Estimates from a network trained on simulations for real and hypothetical materials (not calculations)

SnThCsP3 (Cmcm) by ML-r2SCAN → r2SCAN electronic dielectric constant 7.97